Machine-learning estimates (not first-principles results).

formula	symmetry	case	theory	formation energy [eV]
AlSbSe3	Cmc21	neutral Se vacancy, Se-rich	ML-r2SCAN	2.18